Rough figures, taken from calculations and perturbed at random

When a single Ti atom replacing Hf as a nearest neighbour of Al on the Hf sublattice in monoclinic HfO2 is calculated with approximate HSE06, the binding energy (positive if they attract) (Al_Hf(-1) + Ti_Hf(0) → Al_Hf–Ti_Hf(-1)) is 0.43 eV.